According to ML-r2SCAN meta-GGA, amorphous Ga-Ti-Mg-O-N (cation ratio Ga:Ti:Mg = 71:18:11, N/(N+O) = 0.07) (remark: a learned potential made the glass) has a formation energy of -2.4 eV per atom. According to ML-r2SCAN+D3, amorphous Ga–Si–As (12 at.% Ga, 22 at.% Si and 66 at.% As) (remark: a learned potential made the glass) has a formation energy of -0.3 eV per atom. According to ML-r2SCAN+D3, amorphous Ge–Sb–S (11 at.% Ge, 10 at.% Sb and 79 at.% S) (remark: a learned potential made the glass) has a formation energy of -0.1 eV per atom. At the ML-r2SCAN meta-GGA level, amorphous Al54As46 oxynitride with 28% N (remark: a learned potential made the glass) shows a formation energy of -2.1 eV per atom. At the ML-r2SCAN meta-GGA level, amorphous SiSrAlO<sub>x</sub> (Si:Sr:Al = 53:30:17) (remark: a learned potential made the glass) shows a formation energy of -3.1 eV per atom. At the ML-r2SCAN meta-GGA level, amorphous Ta-Ge-Ti-O-N (cation ratio Ta:Ge:Ti = 65:30:5, N/(N+O) = 0.17) (remark: a learned potential made the glass) shows a formation energy of -2.3 eV per atom. According to ML-r2SCAN meta-GGA, amorphous Si46La29Sr25 oxynitride with 18% N (remark: a learned potential made the glass) has a formation energy of -2.9 eV per atom. At the ML-r2SCAN meta-GGA level, amorphous As75Al21Ti4 oxynitride with 17% N (remark: a learned potential made the glass) shows a formation energy of -1.9 eV per atom. At the ML-r2SCAN meta-GGA level, amorphous Si83Ta13Mg4 oxynitride with 39% N (remark: a learned potential made the glass) shows a formation energy of -2.1 eV per atom. At the ML-r2SCAN meta-GGA level, amorphous silicon titanium oxide (Si<sub>0.57</sub>Ti<sub>0.43</sub>O<sub>2</sub>) (remark: a learned potential made the glass) shows a formation energy of -2.9 eV per atom. According to ML-r2SCAN+D3, amorphous As–Se (14 at.% As and 86 at.% Se) (remark: a learned potential made the glass) has a formation energy of 0.1 eV per atom. At the ML-r2SCAN meta-GGA level, glassy (SiO2)0.63(Y2O3)0.212(La2O3)0.158 (remark: a learned potential made the glass) shows a formation energy of -3.4 eV per atom.